For the model, Ag2Se0.9S0.1 gets an ML-estimated Youngs modulus of 28.6 GPa.
For the model, C0.9Ge0.1 gets an ML-estimated Youngs modulus of 995 GPa.